CrNaP$_{2}$Se$_{5}$S$_{2}$ [No. 5]
functional: ML-HSE
estimated bandgap energy: 2.46 eV

Mn$_{3}$LaSi$_{2}$ [No. 12]
functional: ML-r²SCAN
Drude plasma energy ħΩ_p: 1.59 eV

amorphous Ti–Co–B (61 at.% Ti, 28 at.% Co and 11 at.% B)
functional: ML-r²SCAN
remark: a learned potential made the glass; the modulus is about 15% above a fully relaxed glass's
Young's modulus (Y): 121 GPa

CuNiVO4 [Cmcm]
functional: ML-r2SCAN+rVV10
ΔH$_{f}$: -1.72 eV atom⁻¹

calcium zinc oxysulfide [No. 62]
functional: ML-HSE06, on the structure from r2SCAN
HSE06 electronic dielectric constant: 4.19

AuSb$_{2}$/AlGaN$_{2}$ (0001) Schottky contact
functional: ML-r²SCAN
interfacial energy γ: 1.48 J/m²

Mn$_{3}$C$_{4}$P [No. 215]
functional: ML-GGA-PBEsol
B$_{0}$: 247 GPa

mercury gallium telluride [No. 82], Ga_Hg–Hg_Ga double antisite, charge: 0
functional: ML-r2SCAN+rVV10
close anti-site pair energy: 0.32 eV

CuCo$_{8}$Zr$_{3}$(21-30) surface [No. 186]
functional: ML-r²SCAN
work function φ: 3.96 eV

MnNi12PdO16 [Fm-3m]
functional: ML-r²SCAN
ion-clamped dielectric constant (r²SCAN): 6.48

FeAg$_{2}$GeTe$_{4}$ [No. 9]
functional: ML-HSE
estimated bandgap energy: 0.81 eV

CdLu$_{2}$S$_{4}$(311) surface [No. 227]
functional: ML-r²SCAN
surface formation energy: 0.81 J/m²

AlSb$_{0.4375}$As$_{0.5625}$/Al$_{0.4375}$In$_{0.5625}$As heterostructure, (001) orientation, at the in-plane lattice constant of GaAs
functional: ML-HSE06 + spin-orbit coupling
remark: this method failed a lab check
valence band offset of AlAs$_{0.5625}$Sb$_{0.4375}$ with respect to In$_{0.5625}$Al$_{0.4375}$As: 0.23 eV

interface between Au (001) and bixbyite-type Sc$_{2}$O$_{3}$ (110)
functional: ML-r2SCAN+rVV10 with HSE06 band edges
n-SBH: 3.09 eV

zirconium trisulphide [No. 63], As atom occupying a S lattice site
functional: ML-r2SCAN+rVV10 with HSE06 band edges
remark: further charges may be stable
acceptor level (0/-1) above E$_{v}$: 1.23 eV

interface between Ir (001) and scheelite-type HfGeO$_{4}$ (001)
functional: ML-r2SCAN+rVV10 with HSE06 band edges
n-SBH: 2.46 eV